# ML estimates for real and hypothetical materials

* Na₂Li₃ThAgS₅ [Imm2]: ML-r²SCANh predicted band gap 2.91 eV
* La₃AgGa₂ [R-3m]: ML-r2SCAN predicted band gap 0.00 eV
* YPb₂/germanium(111) contact: ML-r²SCAN with HSE06 band edges (remark: this method failed a lab check) n-type Schottky barrier 0.37 eV
* Ca₄LaO(BO₃)₃ [Cm]: ML-r2SCAN hole effective mass 2.87 m_e
* Ge₂OS [Pm]: ML-r²SCAN+rVV10 α_V/3 at 300 K 11.7 10⁻⁶/K
* CrPt on amorphous Al2O3 with 2 O/nm² between them: ML-r2SCAN (remark: a learned potential made the glass; this method failed a lab check) effective workfunction Φ_eff 4.85 eV
* ScMn₄Si₂ [Fmmm]: ML-r2SCAN resistivity ρ at 300 K 90 micro-ohm cm
* Ge₂SiO₆ [C2/m]: ML-HSE06 predicted band gap 5.37 eV
* Li₂SrPbV₂O₈ [P-4]: ML-HSE06 predicted band gap 4.41 eV
* V2B3 on Si(001), with segregated Zn: ML-r2SCAN interface energy per unit area 1.77 J m-2
* RbInW₂O₈ [C2/c]: ML-HSE06 high-frequency dielectric constant ε_∞ 3.76
* Fe5Al8 [I-43m], neutral Al vacancy, Al-rich: ML-r2SCAN formation energy E_f 0.96 eV
* holmium oxide (110) on ruthenium aluminide (110), fit 2: ML-r²SCAN+rVV10 (remark: this method failed a lab check) work of interfacial separation 1.67 J m-2
* Sr₆ScAl(BO₃)₆ [R-3]: ML-r²SCANh total (electronic + ionic) dielectric constant 9.9
* Y2Si4O11 [R3m]: ML-r2SCAN shear modulus 46.6 GPa
* Cs₄PdPtBr₂Cl₁₀ [I4mm]: ML-r²SCAN+rVV10 bulk elastic modulus 17.3 GPa